# Estimates from a network trained on simulations for real and hypothetical materials

We ran ML-r²SCAN on EuHg3 (R-3, no. 148) and found that its estimated energy gap is 0.00 eV. We ran ML-r2SCAN+rVV10 on Ta2CoNiSnS8 (P4_122, no. 91) and found that its estimated energy gap is 0.00 eV. We ran ML-r²SCAN on K3Sr2Ca2Bi3F20 (Amm2, no. 38) and found that its estimated energy gap is 5.26 eV. We ran ML-r²SCAN on Sr24Ca7MnO32 (R3m, no. 160) and found that its estimated energy gap is 2.60 eV. When Gd4AsSe3 (R-3m) is calculated with ML-r²SCAN, the estimated energy gap is 0.00 eV. We ran ML-r²SCAN on MnFe3N4 (Amm2, no. 38) and found that its estimated energy gap is 0.00 eV. When CuV2AsTe2 (R3m) is calculated with ML-r²SCAN, the estimated energy gap is 0.00 eV. We ran ML-r²SCAN on BaCa6Mg2Nb2 (Cmcm, no. 63) and found that its estimated energy gap is 0.00 eV. We ran ML-r²SCAN on GdTmMg2Ag2Sn2 (F-43m, no. 216) (remark: 4f levels left out) and found that its estimated energy gap is 0.00 eV. When NaAuGa2 (P6_3/mcm, no. 193) is calculated with ML-r²SCAN, the estimated energy gap is 0.00 eV. When MgCrP6Os2Pt (P-3m1, no. 164) is calculated with ML-r²SCAN, the estimated energy gap is 0.00 eV. When Sr2Ca3Pd2 (C2/m) is calculated with ML-r²SCAN, the estimated energy gap is 0.00 eV. When Cr11Si24S (F222) is calculated with ML-r²SCAN, the estimated energy gap is 0.10 eV. When Rb2LaGaSi4O12 (C2/c, no. 15) is calculated with ML-r²SCAN, the estimated energy gap is 5.08 eV. We ran ML-r²SCAN on SrY3ScSi4 (Immm, no. 71) and found that its estimated energy gap is 0.00 eV. We ran ML-r²SCAN on Hf3Ir (Pm-3n) and found that its estimated energy gap is 0.00 eV. When ZrSc2Cu2Au2 (C2/m, no. 12) is calculated with ML-r²SCAN, the estimated energy gap is 0.00 eV. We ran ML-r2SCAN+rVV10 on KTi4InGeO12 (Cc, no. 9) and found that its estimated energy gap is 3.14 eV. When MnTiTe2 (Pmmn, no. 59) is calculated with ML-r2SCAN+rVV10, the estimated energy gap is 0.00 eV. When K2Pb7Fe4O20(OH)2 (Cm, no. 8) is calculated with ML-r2SCAN+U, the estimated energy gap is 0.75 eV. When Hg2CdSnSe4 (Imm2) is calculated with ML-DFT-LDA, the estimated energy gap is 0.00 eV. We ran ML-r²SCAN on CaMg3Zr3TiCu8 (P6_3/mmc, no. 194) and found that its estimated energy gap is 0.00 eV. We ran ML-r²SCAN on ordered Sr0.25Ca0.75Bi3 (P4/mmm, no. 123) and found that its estimated energy gap is 0.00 eV. When Sc4SN2O (Aem2, no. 39) is calculated with ML-r²SCAN, the estimated energy gap is 0.00 eV.